A fitted model's guesses for possibly hypothetical materials.

With ML-HSE06 + spin-orbit coupling, we obtain for the Cd₀.₈₁₂₅Zn₀.₁₈₇₅Se/Cd₀.₅₆₂₅Hg₀.₄₃₇₅Se heterojunction grown on Zn₀.₁₂₅Cd₀.₈₇₅Se(001) (remark: this method failed a lab check) an electron barrier from the first layer into the second of -0.63 eV.

Calculations on Ba₃Cr₂Sn₂ (space group Immm, no. 71) with ML-DFT (r2SCAN) (remark: without LO-TO splitting) yield a top optical phonon of 218 cm⁻¹.